Rough figures, taken from calculations and perturbed at random.

For the Nb_Zr-Y_Zr associate in monoclinic zirconium dioxide (P21/c, monoclinic), we find the approximate PBE0 (0/1-) CTL above the VBM to be 4.32 eV.
Approximate HSE06 predicts the (0/1-) CTL above the VBM for the C_Si-N_C associate in 4H-silicon carbide to be about 2.60 eV.
Entry for the F_O-Sr_Hf associate in monoclinic hafnia (remark: the host may rearrange around F_O–Sr_Hf(+1)): approximate PBE0 (1+/1-) CTL above the VBM = 1.34 eV.
Going by approximate HSE06, the (1+/1-) CTL above the VBM for F_O in α-aluminum oxide (R-3c, rhombohedral) should be about 7.37 eV.
For the (1-/3-) CTL above the VBM of the Ga_Mg-Vac_Mg associate in B1 magnesium oxide, approximate PBE0 yields 6.91 eV.
Note that the approximate HSE06 (1+/0) CTL above the VBM for the O_C-Vac_Si associate in 3C-silicon carbide is 1.3 eV.
The approximate HSE06 functional places the (1-/2-) CTL above the VBM for Vac_O in baddeleyite-type hafnia at about 5.30 eV.
In this work, the (1+/1-) CTL above the VBM for the F_O-O_i associate in HZO (Pc, monoclinic, ordered alloy structure) (remark: the host may rearrange around F_O–O_i(+1); F_O–O_i(-1) has rearranged away from the named sites) at the approximate HSE06 level is 2.2 eV.
For a system consisting of the La_Al-Zn_Al associate in alpha-aluminum oxide (remark: the host may rearrange around La_Al–Zn_Al(+2)), the approximate HSE06 (2+/1+) CTL above the VBM is about 0.4 eV.
As for the N_O-Zr_Si associate in alpha-quartz silica (P3221, trigonal), the (1+/0) CTL above the VBM with approximate HSE06 comes out at about 1.96 eV.
Applied to the Vac_C-Vac_Si associate in 4H-silicon carbide, approximate r2SCAN gives the (2-/3-) CTL above the VBM as 2.34 eV.
When the B_Al-Hf_Al associate in wurtzite aluminum nitride (P63mc, hexagonal) is treated with approximate r2SCAN, the (0/1-) CTL above the VBM is about 4.57 eV.
The entry for the C_O-Vac_O associate in HZO (Pc, monoclinic, ordered alloy structure) records the approximate PBE0 (2+/0) CTL above the VBM as about 2.98 eV.
Note on a phosphorus-on-carbon substitution adjacent to a vanadium-on-silicon substitution in 4H-silicon carbide: (1+/0) CTL above the VBM with approximate r2SCAN is 1.13 eV.
